# Predictions of a model fitted to DFT for known or invented materials

We ran ML-rev-vdW-DF2 on GdIBr2 [C2/m, monoclinic] and found that its largest local moment is 7 μ_B.

We ran ML-r²SCAN+rVV10 on Ba2SrAg6Bi3P3 [R3m] and found that its C44 is 20 GPa.

When SrTiO3 (100) with a WSi2 (001) overlayer is calculated with ML-r²SCAN+rVV10, the interface dipole is 0.6 eV.

When Cr3Mn2N [P41, tetragonal] is calculated with ML-r²SCAN, the ω_p,min is 0.5 eV.